Estimated by a model fitted to DFT

C2/m TaAs2(10-1) on P63/mmc Zr(0001) by ML-predicted r2SCAN+rVV10 => separation work 3.27 J m⁻²
P42/mnm ZnSb2O6(100) on Fm-3m CaS(100) by ML-predicted r2SCAN+rVV10 => separation work 0.69 J m⁻²
trigonal Er2O2Se (0001) on an orthorhombic BaPdS2 (110) substrate by ML-predicted r2SCAN+rVV10 => separation work 0.45 J m⁻²
cubic ScSe (100) on a cubic Tl2PtCl6 (110) substrate by ML-predicted r2SCAN+rVV10 (remark: this method failed a lab check: work of separation) => separation work 1.13 J m⁻²
orthorhombic NbB (001) on an orthorhombic Rb2ZnCl4 (010) substrate by ML-predicted r2SCAN+rVV10 (remark: this method failed a lab check: work of separation) => separation work 0.76 J m⁻²
Pa-3 PdAs2(111) on P63/mmc V2AlC(0001) by ML-predicted r2SCAN+rVV10 => separation work 3.76 J m⁻²
P63/mmc Mg(10-10) on I4/mmm La2O2Te(103) by ML-predicted r2SCAN+rVV10 (remark: this method failed a lab check: work of separation) => separation work 0.76 J m⁻²
hexagonal Zr (0001) on an orthorhombic GeAsSe (001) substrate by ML-predicted r2SCAN+rVV10 (remark: this method failed a lab check: work of separation) => separation work 2.54 J m⁻²